{"compound": "La2O3", "space_group": "Pccn", "method": "ML-r²SCAN", "strongest IR peak position [cm^-1]": 208}
{"compound": "Cr₃O₈TcZn₂", "space_group": "R-3m", "method": "ML-r²SCAN", "magnetization M [μ_B/atom]": 0.001}
{"compound": "C₁₁H₁₆Mo₃O₈P", "space_group": "Cmmm", "method": "ML-r2SCAN+rVV10 shifted to the HSE06 gap", "theoretical maximum power conversion efficiency of a 0.5 μm thick solar cell from direct absorption [%]": 14.2}
{"compound": "Ga₂KO₄Rb", "space_group": "R-3m", "method": "ML-r²SCAN", "electron density-of-states effective mass [m₀]": 0.37}
{"compound": "Nb₂Se₃(10-1) grown on tetragonal HfO₂(101)", "method": "ML-r2SCAN+rVV10", "shortest interfacial contact distance [angstrom]": 2.18}
{"compound": "Ca5AuIn2", "space_group": "I4/mcm", "method": "ML-r²SCAN", "v_F,rms [×10⁵ m/s]": 3.19}
{"compound": "ordered Ba₂.₅Ca₂.₅Ge₇", "space_group": "I4mm", "method": "ML-r²SCAN", "reflectivity (550 nm) [%]": 42.6}
{"compound": "Ba₂Mg₂Pt₁₅", "space_group": "R-3m", "method": "ML-r²SCAN", "volume-normalized absorption cross section of a small nanosphere in water (400–700 nm) [μm²/μm³]": 15.4}
{"compound": "S₂Zn", "space_group": "C2/m", "method": "ML-r²SCAN", "phonon contribution to the Helmholtz free energy (T = 600 K) [meV atom⁻¹]": -135}
{"compound": "CoGeW", "space_group": "F-43m", "method": "ML-r²SCAN", "electron density-of-states effective mass [m₀]": 1.84}
{"compound": "Mg5Al10Te12S8", "space_group": "C2/c", "method": "ML-r2SCAN+rVV10", "constant-volume specific heat capacity at 298 K [kJ/(kg K)]": 0.364}
{"compound": "MnS₃SeTe", "space_group": "P2₁/m", "system": "T = 300 K", "method": "ML-r²SCAN", "median phonon scattering time for heat-carrying modes [ps]": 9.3}